Surrogate-model predictions

Q: What does ML-r2SCAN+rVV10 give for a rhombohedral NaYS2 (10-14)/defect chalcopyrite ZnIn2Se4 (100) junction?
A: The work per unit area to separate the interface into two free surfaces is 0.25 J m⁻².

Q: What does ML-r2SCAN+rVV10 give for R-3m NaN3(01-12) on F-43m InAs(110)?
A: The work per unit area to separate the interface into two free surfaces is 0.27 J m⁻².

Task: estimate the ML-r2SCAN+rVV10 result for Fm-3m Ag(100) on Fm-3m Li2S(110) (remark: this method failed a lab check: work of separation).
Answer: work per unit area to separate the interface into two free surfaces 0.76 J m⁻²

Task: estimate the ML-r2SCAN+rVV10 result for Na(110) on LiF(110) (rock salt structure) (remark: this method failed a lab check: a work of adhesion's change between two substrates).
Answer: reversible work per unit area to separate the interface into two free surfaces 0.37 J m⁻²